{"compound": "amorphous As48Sr34Ta18 oxynitride with 32% N", "method": "ML-DFT-r2SCAN", "remark": "a learned potential made the glass", "formation energy per atom [eV atom⁻¹]": -2.0}
{"compound": "a-Te81Si19", "method": "ML-r2SCAN+D3", "remark": "a learned potential made the glass", "formation energy per atom [eV atom⁻¹]": 0.1}
{"compound": "a-Se38Si25Ge21Te16", "method": "ML-r2SCAN+D3", "remark": "a learned potential made the glass", "formation energy per atom [eV atom⁻¹]": -0.1}
{"compound": "a-Si0.53Al0.46Sr0.01OxNy (N/(N+O) = 0.24)", "method": "ML-DFT-r2SCAN", "remark": "a learned potential made the glass", "formation energy per atom [eV atom⁻¹]": -2.5}
{"compound": "a-Y2O3-Al2O3-SiO2-ZrO2 (30.5 mol% Al2O3, 15.3 mol% SiO2 and 15.3 mol% ZrO2, balance Y2O3)", "method": "ML-DFT-r2SCAN", "remark": "a learned potential made the glass", "formation energy per atom [eV atom⁻¹]": -3.4}
{"compound": "amorphous Si10Sb15S75", "method": "ML-r2SCAN+D3", "remark": "a learned potential made the glass", "formation energy per atom [eV atom⁻¹]": -0.2}
{"compound": "amorphous Si39Al38Ta13Sr10 oxide", "method": "ML-DFT-r2SCAN", "remark": "a learned potential made the glass", "formation energy per atom [eV atom⁻¹]": -3.0}
{"compound": "a-Sc0.55Ta0.28La0.17OxNy (N/(N+O) = 0.16)", "method": "ML-DFT-r2SCAN", "remark": "a learned potential made the glass", "formation energy per atom [eV atom⁻¹]": -3.0}
{"compound": "amorphous Si55Al33Ta12 oxide", "method": "ML-DFT-r2SCAN", "remark": "a learned potential made the glass", "formation energy per atom [eV atom⁻¹]": -3.0}
{"compound": "a-Te51Ge27Se17Sb5", "method": "ML-r2SCAN+D3", "remark": "a learned potential made the glass", "formation energy per atom [eV atom⁻¹]": 0.0}
{"compound": "amorphous La2O3-doped SiO2 (9.3 mol% La2O3)", "method": "ML-DFT-r2SCAN", "remark": "a learned potential made the glass", "formation energy per atom [eV atom⁻¹]": -3.0}
{"compound": "a-Se54Ge32Ga14", "method": "ML-r2SCAN+D3", "remark": "a learned potential made the glass", "formation energy per atom [eV atom⁻¹]": -0.3}
{"compound": "a-Se76As12Sb12", "method": "ML-r2SCAN+D3", "remark": "a learned potential made the glass", "formation energy per atom [eV atom⁻¹]": 0.0}
{"compound": "a-S49Ge41Ga6As4", "method": "ML-r2SCAN+D3", "remark": "a learned potential made the glass", "formation energy per atom [eV atom⁻¹]": -0.2}
{"compound": "amorphous Ge20Sb6Se74", "method": "ML-r2SCAN+D3", "remark": "a learned potential made the glass", "formation energy per atom [eV atom⁻¹]": -0.1}
{"compound": "amorphous Ge14S44Sb42", "method": "ML-r2SCAN+D3", "remark": "a learned potential made the glass", "formation energy per atom [eV atom⁻¹]": -0.1}